Q: What does ML-DFT-r2SCAN give for Ba2Cd(HAsO4)2(H2AsO4)2 in P21/c, #14?
A: The κ_min is 0.93 W/(m·K).

Q: What does ML-DFT-r2SCAN give for Hf2Zn in I4/mmm, #139 (remark: probably metallic, and in good metals electrons carry most of the heat)?
A: The κ_min is 0.666 W/(m·K).

Q: What does ML-DFT-r2SCAN give for CeLiSi in P4/nmm (remark: probably metallic, and in good metals electrons carry most of the heat)?
A: The κ_min is 0.752 W/(m·K).

Q: What does ML-DFT-r2SCAN give for Ba5Re3O15F in P-1, #2?
A: The κ_min is 0.645 W/(m·K).

Task: estimate the ML-r2SCAN+rVV10 result for C6H2RbN3O7 in P21/m.
Answer: κ_min 0.736 W/(m·K)

Q: What does ML-DFT-r2SCAN give for HoMnC2 in P2/m (remark: probably metallic, and in good metals electrons carry most of the heat)?
A: The κ_min is 1.38 W/(m·K).

Task: estimate the ML-r2SCAN+rVV10 result for MgIn4Bi2 in Cmmm (remark: probably metallic, and in good metals electrons carry most of the heat).
Answer: κ_min 0.267 W/(m·K)

Q: What does ML-DFT-r2SCAN give for Nb2Hg2Se6O21 in P21, #4?
A: The κ_min is 0.648 W/(m·K).

Q: What does ML-DFT-r2SCAN give for Cr3RhIr4 in I4/mmm (remark: probably metallic, and in good metals electrons carry most of the heat)?
A: The κ_min is 1.18 W/(m·K).

Q: What does ML-r2SCAN+rVV10 give for Ba2PdCuBi2 in P-6m2, #187 (remark: probably metallic, and in good metals electrons carry most of the heat)?
A: The κ_min is 0.382 W/(m·K).

Task: estimate the ML-r2SCAN+U result for Er2NiO4 in I4/mmm, #139.
Answer: κ_min 1.25 W/(m·K)

Q: What does ML-DFT-r2SCAN give for In6Si4Ir5Pt10Rh in P4/mmm, #123 (remark: probably metallic, and in good metals electrons carry most of the heat)?
A: The κ_min is 0.778 W/(m·K).

Q: What does ML-DFT-r2SCAN give for LiFe4Al in P6/mmm, #191 (remark: probably metallic, and in good metals electrons carry most of the heat)?
A: The κ_min is 1.31 W/(m·K).

Q: What does ML-DFT-r2SCAN give for CaAg8Al4 in P6222, #180 (remark: probably metallic, and in good metals electrons carry most of the heat)?
A: The κ_min is 0.687 W/(m·K).

Q: What does ML-DFT-r2SCAN give for NbVCo2Ge2 in Pm, #6?
A: The κ_min is 1.28 W/(m·K).

Q: What does ML-DFT-r2SCAN give for Y3Zr9In2Ga4 in Immm (remark: probably metallic, and in good metals electrons carry most of the heat)?
A: The κ_min is 0.670 W/(m·K).